Estimated by a model fitted to DFT

compound, theory, remark, result
TiAl(101)–corundum-type In2O3(01−12) interface, surrogate r²SCAN+rVV10, this method failed a lab check: a work of adhesion's change between two substrates, work of interfacial separation per unit area 3.2 J/m2
CuAl2(211) on a RbErS2(10-14) substrate, surrogate r²SCAN+rVV10, this method failed a lab check: work of separation, interface separation energy 0.9 J/m2
K(110) on Ta2Si(101) (CuAl2 structure), surrogate r²SCAN+rVV10, "this method has passed no lab check, and failed one on pairs that react", work of interfacial separation per unit area 1 J/m2
SiB3(100) on a cubic GeTe(110) substrate, surrogate r²SCAN+rVV10, -, interface separation energy 2.1 J/m2
P63/mmc GaSe(0001) on P63mc ZnO(0001)B, surrogate r²SCAN+rVV10, -, interface separation energy 0.6 J/m2
Ti5Si4(100) on an Ag2GeS3(010) substrate, surrogate r²SCAN+rVV10, this method failed a lab check: work of separation, interface separation energy 2.8 J/m2
Fm-3m Au(100) on Pm-3m SrHg(110), surrogate r²SCAN+rVV10, -, interface separation energy 2.3 J/m2
Fe(110) on a LiH(100) substrate, surrogate r²SCAN+rVV10, this method failed a lab check: work of separation, interface separation energy 1.3 J/m2
monoclinic MoO2(010) on a LaSb(100) substrate, surrogate r²SCAN+rVV10, -, interface separation energy 1.2 J/m2
AgCl(110) on a LaSeF(10-10) substrate, surrogate r²SCAN+rVV10, -, interface separation energy 0.7 J/m2
Mo2GaC(10-10) on a zinc-blende BN(110) substrate, surrogate r²SCAN+rVV10, this method failed a lab check: work of separation, interface separation energy 1.1 J/m2
Pt(111) on a SrCaSi(001) substrate, surrogate r²SCAN+rVV10, this method failed a lab check: work of separation, interface separation energy 3.3 J/m2